The (10-13) surface of Ca3C3Te (space group P-6m2) (from the bulk band edges) was studied in ML-HSE, where its ionization potential equals 3.39 eV.
amorphous Al53Cu47 oxynitride with 7% N was studied in ML-r²SCAN (remark: a learned potential made the glass), where its static dielectric constant equals 10.4.